To the reader: each result here is what a machine-learned model estimates the named functional would give, not a calculation or measurement. Some random noise has been added.

For the (Sr_Ge–Ru_Ge) defect complex in zinc-blende SiGe (F-43m, alloy in an ordered configuration), we find the ML-estimated DFT-HSE06 binding energy (neutral defects, positive if bound) to be 0.9 eV.
For the scandium–chlorine complex (Sc_i–Cl_O) in rutile GeO2, ML-estimated DFT-HSE06 gives the binding energy (positive if they attract) (between neutral defects) as about -0.5 eV.
The ML-estimated DFT-r2SCAN value of the relaxed work of separation for the Bi(0001)/Ta-terminated TaB2(0001) interface after the addition of sulfur impurities at 9.7e14 cm⁻² (remark: not checked against measurements) is 0.1 J/m2.
Going by ML-estimated DFT-r2SCAN, the segregation energy (final minus initial energy as the dopant leaves the semiconductor interior for the best interface site) for an interface between Pd (fcc) and Si(110) containing one nitrogen atom in an interstitial position (remark: an idealized interface) should be -1.49 eV.
